Learned estimates of DFT results for real and hypothetical materials:

Er₂IrK₃S₆ [C2/m], Va_S; ML-DD-RSH-CAM (remark: further charges may be stable; 4f levels left out); (0/-) thermodynamic transition level above the valence band edge 2.77 eV
La₂S₅Sn [Pbam], Sb_Sn; ML-r2SCAN with HSE06 band edges (remark: further charges may be stable); (0/-) thermodynamic transition level above the valence band edge 0.47 eV
B₆CaO₁₈Sr₆Zr [R3̄], substitutional vanadium on the strontium site; ML-HSE (remark: further charges may be stable); (0/-) thermodynamic transition level above the valence band edge 4.95 eV
ZrO2 [P21/c], Ca on Zr's site; ML-PBE0 (remark: further charges may be stable); (0/-) thermodynamic transition level above the valence band edge 1.07 eV
Cu₂S₃SeSiTe [Cm], N_S; ML-HSE (remark: further charges may be stable); (0/-) thermodynamic transition level above the valence band edge 0.14 eV
LiNaS [Pnma], S_Li; ML-HSE (remark: further charges may be stable); (0/-) thermodynamic transition level above the valence band edge 1.72 eV
Ag₂GeNiSe₄ [I4̄], Ni_Ge; ML-HSE (remark: further charges may be stable); (0/-) thermodynamic transition level above the valence band edge 0.27 eV
AgGaS₂ [I4̄2d], Ag_Ga; ML-HSE (remark: further charges may be stable); (0/-) thermodynamic transition level above the valence band edge 0.61 eV
cubic magnesium germanide [Fm-3m, No. 225], Dy atom occupying a Ge lattice site; ML-HSE (remark: further charges may be stable; 4f levels left out); (0/-) thermodynamic transition level above the valence band edge 0.43 eV
Bi5O7(NO3) [P21/c], Pb on Bi's site; ML-r2SCAN with HSE06 band edges (remark: further charges may be stable); (0/-) thermodynamic transition level above the valence band edge 1.08 eV
Mg₂OS [P3m1], P_S; ML-HSE (remark: further charges may be stable); (0/-) thermodynamic transition level above the valence band edge 1.95 eV
CsFHI [Cm], K_H; ML-HSE (remark: further charges may be stable); (0/-) thermodynamic transition level above the valence band edge 2.84 eV
BaCeN₂ [P4/nmm], Nᵢ; ML-HSE (remark: further charges may be stable); (0/-) thermodynamic transition level above the valence band edge 1.16 eV
As₅Co₅Ta₄ [I4̄], C_As; ML-r2SCAN with HSE06 band edges (remark: further charges may be stable); (0/-) thermodynamic transition level above the valence band edge 1.14 eV
GdSe₄Ta [C2/c], O_Ta; ML-r2SCAN with HSE06 band edges (remark: further charges may be stable); (0/-) thermodynamic transition level above the valence band edge 0.62 eV
As₄Ge₄S₇Se₅ [P3̄m1], Va_As; ML-HSE (remark: further charges may be stable); (0/-) thermodynamic transition level above the valence band edge 0.01 eV
Al₄O₇Sr [C2/c], Li_Sr; ML-DD-RSH-CAM (remark: further charges may be stable); (0/-) thermodynamic transition level above the valence band edge 2.43 eV
Li4CrOsO6 [C2], Ni on Li's site; ML-r2SCAN with HSE06 band edges (remark: further charges may be stable); (0/-) thermodynamic transition level above the valence band edge 2.73 eV
Sr(BrO3)2 [Pa-3], interstitial O; ML-HSE (remark: further charges may be stable); (0/-) thermodynamic transition level above the valence band edge 3.20 eV
MoN₆Zr₃ [Ibca], Va_Mo; ML-r2SCAN with HSE06 band edges (remark: further charges may be stable); (0/-) thermodynamic transition level above the valence band edge 1.38 eV
GeSiO4 [P3121], Al on Si's site; ML-DD-RSH-CAM (remark: further charges may be stable); (0/-) thermodynamic transition level above the valence band edge 3.57 eV
AlInSe₅Sr₂ [Cmc2₁], In_Al; ML-HSE (remark: further charges may be stable); (0/-) thermodynamic transition level above the valence band edge 2.06 eV
Li₁₄O₁₄Pb₃Rb₂ [Immm], F_O; ML-HSE (remark: further charges may be stable); (0/-) thermodynamic transition level above the valence band edge 2.93 eV
Ag3SnF7 [Cm], Ag on F's site; ML-r2SCAN with HSE06 band edges (remark: further charges may be stable); (0/-) thermodynamic transition level above the valence band edge 2.24 eV
Cu₃NbS₄ [P4̄3m], N_S; ML-r2SCAN with HSE06 band edges (remark: further charges may be stable); (0/-) thermodynamic transition level above the valence band edge 0.88 eV
Al₂O₅Ti [Cc], Mg_Al; ML-HSE (remark: further charges may be stable); (0/-) thermodynamic transition level above the valence band edge 0.76 eV
AgScSe₃Sr [P2₁/m], Va_Ag; ML-DD-RSH-CAM (remark: further charges may be stable); (0/-) thermodynamic transition level above the valence band edge 0.01 eV
BaSi7N10 [Pc], Al on Si's site; ML-HSE (remark: further charges may be stable); (0/-) thermodynamic transition level above the valence band edge 0.88 eV
AsCaGaN₄Sr [Pmn2₁], Mg_Ca; ML-DD-RSH-CAM (remark: further charges may be stable); (0/-) thermodynamic transition level above the valence band edge 3.74 eV
Ge4TeC4Se7 [P-1], Te vacancy; ML-DD-RSH-CAM (remark: further charges may be stable); (0/-) thermodynamic transition level above the valence band edge 0.71 eV
CaMg2S3 [P-3m1], Br on S's site; ML-r2SCAN+rVV10 with HSE06 band edges (remark: further charges may be stable); (0/-) thermodynamic transition level above the valence band edge 3.83 eV
AlCuO₄Y [Cmcm], N_O; ML-r2SCAN with HSE06 band edges (remark: further charges may be stable); (0/-) thermodynamic transition level above the valence band edge 1.70 eV